Estimates for ideal, clean interfaces

Co(0001)/Sr-ended SrVO₃(001) stack by ML-r2SCAN+rVV10 (remark: this method has passed no lab check, and failed one on pairs that react) => work of separation 1.26 J/m²
Fe(110)/anatase-type TiO₂(001) stack by ML-r2SCAN+rVV10 (remark: this method failed a lab check: a work of adhesion's change between two substrates) => work of separation 1.93 J/m²
C2/m Nb2Se(001) on Fm-3m TbN(100) by ML-r2SCAN+rVV10 (remark: this method failed a lab check: work of separation) => work of separation 1.48 J/m²
P-3m1 Ag2F(01-11) on Cmce CoGe2(110) by ML-r2SCAN+rVV10 => work of separation 1.53 J/m²
P6/mmm YB2(10-11) on P63/mmc Ho(0001) by ML-r2SCAN+rVV10 => work of separation 2.67 J/m²
cubic GeTe(110)/ScF₃(110) by ML-r2SCAN+rVV10 => work of separation 0.43 J/m²
Ru₂Si(001)/LuRh₂(100) by ML-r2SCAN+rVV10 => work of separation 3.85 J/m²
TaMoN(001)/GaAs(110) by ML-r2SCAN+rVV10 (remark: this method failed a lab check: work of separation) => work of separation 0.81 J/m²
Cu(001) on Ta2O5(110) (B-type pentoxide structure) by ML-r2SCAN+rVV10 (remark: this method failed a lab check: a work of adhesion's change between two substrates) => work of separation 1.09 J/m²
Sr₂B₂O₅(001)/LaTaO₄(100) by ML-r2SCAN+rVV10 => work of separation 1.86 J/m²
Cmcm BaCu4S3(011) on P63/mmc YSF(10-10) by ML-r2SCAN+rVV10 => work of separation 0.81 J/m²
P-3m1 Ni2In3(0001) on Im-3m Li(110) by ML-r2SCAN+rVV10 => work of separation 2.11 J/m²